Within ML-HSE06 with spin–orbit coupling, the GaP/ZnSSe (Se content 6.25%) interface grown on GaAs(110) (remark: this method failed a lab check) is found to have a conduction band offset (ZnS0.9375Se0.0625 relative to GaP) of -0.12 eV. Within ML-HSE06 with spin–orbit coupling, Al0.875Ga0.125Sb/InAs0.375P0.625 on InAs(001) (remark: this method failed a lab check) is found to have a conduction band offset (InAs0.375P0.625 relative to Al0.875Ga0.125Sb) of -1.08 eV. Within ML-HSE06 with spin–orbit coupling, the InGaAs (In content 31.25%)/GaAsP (P content 18.75%) interface grown on Ge(001) (remark: this method failed a lab check) is found to have a conduction band offset (GaAs0.8125P0.1875 relative to In0.3125Ga0.6875As) of 0.38 eV. Within ML-HSE06 with spin–orbit coupling, the In0.125Al0.125Ga0.75As0.125P0.875/AlGaAs (Al content 25%) interface grown on GaAs(001) (remark: this method failed a lab check) is found to have a conduction band offset (Al0.25Ga0.75As relative to In0.125Al0.125Ga0.75As0.125P0.875) of 0.01 eV. Within ML-HSE06 with spin–orbit coupling, the InAlAs (In content 50%)/Hg0.5Zn0.5Se0.3125Te0.6875 interface grown on GaSb(001) (remark: this method failed a lab check) is found to have a conduction band offset (Hg0.5Zn0.5Se0.3125Te0.6875 relative to In0.5Al0.5As) of -0.27 eV. the Ge/SiGe (Ge content 68.75%) interface grown on InAs(110) was studied in ML-HSE06 with spin–orbit coupling (remark: this method failed a lab check), where its conduction band offset (Si0.3125Ge0.6875 relative to Ge) equals 0.12 eV. Within ML-HSE06 with spin–orbit coupling, Ge0.96875Sn0.03125/Si0.53125Ge0.46875 on In0.25Ga0.75As(001) (remark: this method failed a lab check) is found to have a conduction band offset (Si0.53125Ge0.46875 relative to Ge0.96875Sn0.03125) of -0.21 eV. the AlAsSb (Sb content 87.5%)/In0.125Al0.1875Ga0.6875Sb interface grown on Zn0.25Cd0.75Se(001) was studied in ML-HSE06 with spin–orbit coupling (remark: this method failed a lab check), where its conduction band offset (In0.125Al0.1875Ga0.6875Sb relative to AlAs0.125Sb0.875) equals -0.07 eV. Within ML-HSE06 with spin–orbit coupling, the GaAsSb (Sb content 37.5%)/In0.5Al0.5As0.375P0.625 interface grown on Al0.0625Ga0.9375As(110) (remark: this method failed a lab check) is found to have a conduction band offset (In0.5Al0.5As0.375P0.625 relative to GaAs0.625Sb0.375) of 0.03 eV. Within ML-HSE06 with spin–orbit coupling, CdS0.1875Se0.8125/In0.75Al0.25As on GaSb(110) (remark: this method failed a lab check) is found to have a conduction band offset (In0.75Al0.25As relative to CdS0.1875Se0.8125) of -0.04 eV. the InAlN (In content 25%)/AlGaN (Al content 12.5%) interface grown on GaN(0001) was studied in ML-HSE06 with spin–orbit coupling (remark: this method failed a lab check), where its conduction band offset (Al0.125Ga0.875N relative to In0.25Al0.75N) equals 0.07 eV. the InP/InGaP (In content 31.25%) interface grown on AlAs(001) was studied in ML-HSE06 with spin–orbit coupling (remark: this method failed a lab check), where its conduction band offset (In0.3125Ga0.6875P relative to InP) equals 0.39 eV.